Machine-learning estimates, not calculations

{"formula": "beta-Si3N4", "sg": "P63/m", "case": "nearest-neighbor Ga_N–P_Si pair", "xc": "estimated hybrid DFT (HSE06)", "binding energy (positive if they attract) (Ga_N(-1) + P_Si(+1) → Ga_N–P_Si(0)) [eV]": 2.21}
{"formula": "3C-GaP", "case": "nearest-neighbor In_Ga–N_P pair", "xc": "ML-estimated hybrid DFT (HSE06)", "binding energy (positive if they attract) (between neutral defects) [eV]": 0.25}
{"formula": "zinc-blende SiGe", "sg": "F-43m", "case": "nearest-neighbor La_Ge–N_i pair, chemically ordered alloy", "xc": "ML-hybrid DFT (HSE06)", "binding energy (positive if they attract) (La_Ge(+1) + N_i(0) → La_Ge–N_i(+1)) [eV]": 0.95}
{"formula": "beta-Ga2O3", "case": "nearest-neighbor Sc_Ga–Cr_i pair", "xc": "estimated hybrid DFT (HSE06)", "binding energy (positive if they attract) (between neutral defects) [eV]": 0.18}